ML estimates for possibly hypothetical materials:

ML-r2SCAN gives Ni2Si on O-terminated diamond(111) a specific interfacial energy of -3.5 J m-2.
ML-r2SCAN predicts that tetragonal As2Pd7Te [I4/mmm] has a bare plasma frequency ω_pl of 4.4 eV.
ML-r2SCAN+rVV10 with HSE06 band edges predicts that P63/mmc Tm(0001) on R-3c AlF3(0001) (remark: this method failed a lab check; 4f levels left out) has an electron Schottky barrier of 2.4 eV.
ML-r2SCAN+rVV10 predicts that BaAg3As3S9 [P21/c] has an estimated bandgap energy of 1.7 eV.